Values estimated by a neural network for possibly hypothetical materials (not first-principles results).

crystal  space group  method  result
BiCoSbO5  P-1  ML-r2SCAN+U shifted to the HSE06 gap  refractive index at a wavelength of 589 nm 2.2
RbNpH$_{2}$Cl$_{8}$  P$\bar{1}$, No. 2  ML-r2SCAN+rVV10  hole density-of-states effective mass 13 m_0